A fitted model's guesses for real and hypothetical materials:

ML-r²SCAN with HSE06 band edges run on TaRuAs [F-43m], Te on As's site (remark: further charges may be stable) finished: transition level above valence band (+1/0) = 1.31 eV
ML-HSE06 with spin–orbit coupling run on AlAs0.4375Sb0.5625/In0.5Al0.375Ga0.125As on InAs0.4375P0.5625(001) (remark: this method failed a lab check) finished: electron barrier from the first layer into the second = -0.62 eV
ML-r²SCAN+rVV10 run on monoclinic PrInTe2(012) [No. 11] finished: surface energy = 0.55 J/m²
ML-r²SCAN run on Bi in Co at 800 K finished: free energy of segregation to grain boundaries = -1.05 eV
an ML model of the study of adsorption in HSE06 (starting from r²SCAN's structures) run on cubic AgAu3(221) [No. 221] finished: adsorption energy of S by HSE06 = -0.27 eV
ML-r²SCAN+rVV10 run on bilayer AuLiCl4 (remark: this method failed a lab check) finished: work of separation = 0.213 J/m²
ML-r²SCAN+rVV10 run on Pnnm PtGe2(110) on Fm-3m NaCl(100) (remark: this method failed a lab check) finished: work of separation = 0.28 J/m²
ML-r²SCAN run on Sr [I41/amd], dilute Zn solute finished: heat of solution from its element = 0.31 eV
an ML model of a dielectric-dependent hybrid with spin–orbit coupling run on β-(AlxGa1−x)2O3 (x = 0.75)/β-(AlxGa1−x)2O3 (x = 0.625) interface, pseudomorphic on β-Ga2O3(001) (remark: this method failed a lab check) finished: electron barrier from the first layer into the second = -0.17 eV
ML-r²SCAN+rVV10 run on cubic Ba3CaO(110) [No. 221] finished: work function = 2.46 eV
an ML model of a dielectric-dependent hybrid with spin–orbit coupling run on β-Al0.5In0.5GaO3/β-Al0.75Ga1.25O3 on β-Al0.5Ga1.5O3(−201) (remark: this method failed a lab check) finished: electron barrier from the first layer into the second = 0.57 eV
ML-r²SCAN run on SiO2–Bi3Tc interface (remark: a learned potential made the glass) finished: unrelaxed work of separation = 0.04 J/m²
ML-r²SCAN run on tetragonal La2Zn4SiNi2Pd [No. 123] finished: predicted band gap = 0.00 eV
ML-r²SCAN run on orthorhombic La2HfTe4 [No. 65] finished: plasma energy in r2SCAN = 3.14 eV
ML-HSE06 with spin–orbit coupling run on HgxCd1−xSe (x = 0.4375)/ZnTe interface, pseudomorphic on MgS(001) (remark: this method failed a lab check) finished: hole barrier from the first layer into the second = -0.60 eV
ML-r²SCAN run on HfO2–AuNi interface, interfacial oxygen 7 nm⁻² (remark: a learned potential made the glass) finished: unrelaxed work of separation = 2.56 J/m²
ML-r²SCAN+rVV10 run on trigonal CaY2Te3(0001) [No. 164] finished: surface energy = 0.91 J/m²
ML-r²SCAN run on Ta2Ag17 [R-3m], (01-11) surface finished: surface energy = 1.07 J/m²
ML-r²SCAN run on cubic Ti8BN7 [No. 225], B–N antisite pair, charge: 0 finished: energy to exchange two nearby atoms = 2.32 eV
ML-r²SCAN+rVV10 run on amorphous Zn65Ge22W13 oxide (remark: a learned potential made the glass) finished: formation energy = -1.77 eV/atom
ML-r²SCAN run on triclinic NaLi2HfF8 [No. 2] finished: shear modulus = 19.4 GPa
ML-r²SCAN+rVV10 with HSE06 band edges run on Cr(110)/ML antimonene junction (remark: this method failed a lab check) finished: electron barrier = 0.82 eV
ML-r²SCAN+rVV10 run on amorphous lanthanum-tellurium-sulfur (14 at.% La, 52 at.% Te and 34 at.% S) (remark: a learned potential made the glass) finished: Young's modulus = 23.9 GPa
ML-r²SCAN run on tetragonal TlVTe4(110) [No. 88] finished: ionization energy = 4.92 eV
ML-r²SCAN run on hexagonal Y3AgAs2Pd [No. 194] finished: bulk modulus = 87 GPa
ML-r²SCAN run on amorphous Si70Ta21Al9 oxide (remark: a learned potential made the glass) finished: formation energy = -2.93 eV/atom
ML-HSE06 with spin-orbit coupling run on Sr2MgBi2 [Cmc21] finished: predicted band gap = 0.65 eV
ML-r²SCAN+rVV10 with HSE06 band edges run on ZnO2H2(001) (P212121) on top of ZnCr2O4(100) (Fd-3m) finished: valence offset (film less substrate) = -1.26 eV
an ML model of a dielectric-dependent hybrid with spin–orbit coupling run on KTa0.25Nb0.75O3/NaNbO3 on PbSnO3(001) (remark: this method failed a lab check) finished: hole barrier from the first layer into the second = 0.00 eV
ML-r²SCAN run on Ba2LaAsO6 [Fm-3m] finished: mean lattice thermal conductivity with one isotope of each element at 300 K by the Boltzmann equation in r2SCAN = 4.1 W/(m K)
ML-r²SCAN run on hexagonal PtAl [No. 194], Pt–Al antisite pair, charge: 0 finished: energy to exchange two nearby atoms = 3.22 eV
ML-r²SCAN and HSE06 run on orthorhombic BaMg(CO3)F2 [No. 57] finished: electronic permittivity = 2.50